In place of calculations or measurements, all entries below give a machine-learned model's estimate of what the named method would yield. Some random noise has been added.

Within the surrogate r2SCAN+rVV10 approximation, the separation energy per unit area (after relaxation, impurity kept on the side that minimizes the energy) for an interface holding Cl at an areal density of 4.0 nm^-2 between Cu(001) and V-ended 211 MAX-type V2AlC(0001) (remark: this method has passed no lab check, and failed one on pairs that react) takes the value about 1.1 J/m2.
The table lists the surrogate r2SCAN relaxed film-substrate work of separation for rutile-type OsO2(101) covered first with H at 0.92 monolayer coverage and then with Ag(111) (remark: not checked against measurements) as 0.4 J/m².
At the surrogate r2SCAN+rVV10 level, the interfacial work of separation for Bi(0001) deposited over N at a dose of 8.9e14 cm^-2 on C49-type TiSi2(010) (remark: this method has passed no lab check, and failed one on pairs that react) is 0.8 J/m2.
Surrogate r2SCAN+rVV10 predicts the relaxed separation work for an interface holding an amount of Si equivalent to 1/3 ML between Cu(111) and lithium niobate-type LiNbO3(11-20) (remark: this method failed a lab check: a work of adhesion's change between two substrates) to be 1.2 J/m2.
Next is the Ca(111)/ScB2(10-11) (aluminium diboride structure) stack with Cl at an areal density of 7.2 nm^-2 between the layers (remark: not checked against measurements), where surrogate r2SCAN puts the work of separation at 1.26 J/m2.
System: Ir(111) bonded to rutile-type RuO2(110) with a sheet density of 1.1e15 S atoms per cm² in between (remark: this method has passed no lab check, and failed one on pairs that react); functional: surrogate r2SCAN+rVV10; work of separation (relaxed, with the impurity staying on whichever surface gives the lower energy): 0.7 J/m².
The surrogate r2SCAN data give the relaxed work of separation (impurity left on the energetically preferred surface) for WSi2(001) (molybdenum disilicide structure) coated with Co(0001), with a sheet density of 8.1e14 C atoms per cm² at the boundary (remark: not checked against measurements) as about 3.2 J/m².
Method: surrogate r2SCAN; property: relaxed work of separation (impurity left on the energetically preferred surface); structure: Y(0001) in contact with HfC(001) (rock salt structure) across an interface containing O at a dose of 2.8e14 cm^-2 (remark: not checked against measurements); value: 2.24 J/m².
Surrogate r2SCAN+rVV10 predicts the relaxed work of separation (impurity left on the energetically preferred surface) for the Fe(110)/Al-ended LiAlO2(101) (γ-LiAlO2 structure) interface after the addition of 13.2 atoms/nm² of H (remark: this method failed a lab check: a work of adhesion's change between two substrates) to be about 0.89 J/m2.
Modelling the K(110)-on-GaN(10-10) (wurtzite structure) interface carrying 12.6 atoms/nm² of P (remark: this method failed its lab check) with surrogate r2SCAN+rVV10, one finds that the separation energy per unit area (after relaxation, impurity kept on the side that minimizes the energy) is 1.07 J/m².
Based on surrogate r2SCAN, the separation energy per unit area (after relaxation, impurity kept on the side that minimizes the energy) for a film of Ta(110) on AlN(11-20) (wurtzite structure) with C impurities at 2.5e14 cm⁻² at the interface (remark: not checked against measurements) is estimated at about 2.2 J/m2.
For the In(101)/HfO2(100) (polar orthorhombic hafnia structure) stack with 2.6 C atoms per square nanometre between the layers (remark: not checked against measurements), the work of adhesion (energy per area to part the interface into relaxed surfaces, leaving the impurity where the energy is lower) expected from surrogate r2SCAN is about 0.4 J/m2.
[surrogate r2SCAN+rVV10] The relaxed work of separation for the Co(0001)/Sr-ended orthorhombic perovskite-type SrHfO3(101) interface with an amount of F equivalent to 1/2 ML (remark: this method failed a lab check: a work of adhesion's change between two substrates) is 1.5 J/m2.
Surrogate r2SCAN+rVV10 relaxed separation work (lower of the values for leaving the impurity on the film or on the substrate) for the Cd(0001)/rhenium diboride-type ReB2(10-10) boundary decorated with H impurities at 1.1e15 cm⁻² (remark: this method has passed no lab check, and failed one on pairs that react): 1.1 J/m².
For the impurity-modified work of separation for the CuAu(101)/rutile-type ZnF2(110) stack with B at a dose of 8.1e14 cm^-2 between the layers (remark: this method failed a lab check: a work of adhesion's change between two substrates), the surrogate r2SCAN+rVV10 value is 0.9 J/m².
Applied to Au(111) on CrB-type VB(101) with 0.89 ML of P where the two meet (remark: not checked against measurements), surrogate r2SCAN gives the relaxed separation work (lower of the values for leaving the impurity on the film or on the substrate) as about 0.6 J/m2.
At the surrogate r2SCAN+rVV10 level, the relaxed work of separation (impurity left on the energetically preferred surface) for Au(001) on C-ended tungsten carbide-type WC(0001) with 0.36 ML of O trapped beneath the film (remark: this method has passed no lab check, and failed one on pairs that react) is 1.6 J/m².
